Calculated results with some random noise added

InGaZnO4 (P2/m), Zn monovacancy immediately neighbouring Al at a site normally held by Ga, an ordered alloy / approximate HSE06 (remark: the host may rearrange around Al_Ga–v_Zn(+1); a lower state of Al_Ga–v_Zn(+1) may be missing; Al_Ga–v_Zn can rearrange into a lower defect; the host may rearrange around v_Zn(+1); a lower state of v_Zn(+1) may be missing) / binding energy evaluated at the valence band's top: 0.38 eV